Estimates, from a fitted model

Each compound, then its ML-estimated lattice constant c [angstroms]
O$_{6}$SeTa$_{2}$ (P$\bar{3}$1m, no. 162) = 8.23
rubidium iron tin selenide Rb$_{2}$FeSnSe$_{4}$ (I$\bar{4}$2m, no. 121) = 9.33
MnZnW3O8 (P63mc) = 11.13
potassium cesium cobalt oxide K$_{4}$Cs$_{2}$Co$_{2}$O$_{5}$ (P4$_{2}$/mnm, no. 136) = 8.50
Mn$_{2}$AgPt intermetallic (P4/mmm, no. 123) = 5.07
NaY2Ti2Se2O5 (P4/mmm) = 16.61
NaSF6 (R-3) = 12.52
GdRhNa intermetallic (I4/mmm, no. 139) = 7.67
TmMn$_{11}$V intermetallic (I4/mmm, no. 139) = 5.68
FH$_{3}$Mg$_{2}$ (P$\bar{3}$m1, no. 164) = 5.30
NdSi4Ir6 (#187) = 4.658
BaBr$_{2}$O$_{2}$Sr$_{2}$ (I4/mmm, no. 139) = 17.49
Cl$_{3}$Er$_{3}$O$_{6}$W (P6$_{3}$/m, no. 176) = 5.11
CeAlSi0.13Ge0.87 (I41md) = 15.60
H$_{6}$Sn$_{2}$Te (P4$_{3}$2$_{1}$2, no. 96) = 8.46
Ba3RbTi2O9 (P63/mmc) = 13.50
dysprosium iron indium sulfide Dy$_{3}$FeInS$_{7}$ (P6$_{3}$, no. 173) = 6.33
BCsH$_{2}$N$_{2}$ (I4/mmm, no. 139) = 8.74
La0.8Y0.2CoSO (P4/nmm) = 12.36
CuS$_{4}$SiSn (I$\bar{4}$, no. 82) = 10.79
Nb$_{0.3}$Ta$_{0.7}$BO$_{4}$ (I4$_{1}$/amd, no. 141) = 5.97
EuZn$_{12}$ intermetallic (I4/mmm, no. 139) = 6.86
Ca$_{3}$Cl$_{2}$Mg$_{2}$O$_{4}$ (I4/mmm, no. 139) = 16.49
magnesium fluoride Mg$_{5}$F$_{6}$ (I4$_{1}$/a, no. 88) = 7.30